These calculated values have been blurred a little, so none is exact.

Modelling C on As's site next to Zn on Ga's site in CuAu-I ordered InGaAs2 (P-4m2, an ordered alloy) with approximate hybrid DFT (HSE06), one finds that the binding energy (positive if they attract) (between neutral defects) is about -0.2 eV.
Within approximate hybrid DFT (HSE06), the partition energy (inside Ge less inside Si) for the Na interstitial at the interface between Ge and the Si(001) substrate (1.69×10¹⁴ per cm²) comes to -0.29 eV.
For reference, the approximate hybrid DFT (HSE06) binding energy (positive if they attract) (between neutral defects) for S on P's site next to Se on P's site in zinc-blende InP (F-43m) is -0.40 eV.
For a system consisting of the AlAs1−xSbx (x = 0.4375)/InxAl1−xAs (x = 0.25) heterojunction, strained to InP (001), the approximate HSE06+SOC electron barrier from the first layer into the second is 0.1 eV.
Next is a C_{O}-N_{O} pair in corundum (Al2O3) (remark: C_O–N_O(+5) may not be converged; C_O(+4) may not be converged), where approximate DFT (r2SCAN) puts the binding energy (positive if they attract) (C_O(+4) + N_O(+1) → C_O–N_O(+5)) at 2.78 eV.
In the approximate PBE0 description of a Sn_{Ga}-O_{i} pair in monoclinic Ga2O3, the binding energy (positive if they attract) (Sn_Ga(+1) + O_i(+1) → Sn_Ga–O_i(+2)) is -0.50 eV.
For Sn migration by the interstitial mechanism in Si (Fd-3m, diamond-cubic, charge 0) (remark: In r2SCAN a form with the displaced host atom further from the guest, or the host further rearranged, lies up to 0.1 eV below the lowest compact form), the migration barrier (in all three dimensions) at the approximate DFT (r2SCAN) level of theory is 1.0 eV.
Going by approximate DFT (r2SCAN), the migration barrier (in all three dimensions) for migration of the Ag_{Ta}–V_{Ta} pair in bcc Ta (Im-3m) should be 1.35 eV.
The table lists the approximate DFT (r2SCAN) transition level above valence band (+2/+1) for a La_{Hf}-La_{Hf} pair in HfO2 (Pca21) (remark: the host may rearrange around La_Hf–La_Hf(+2); the host may rearrange around La_Hf–La_Hf(+1)) as -0.4 eV.
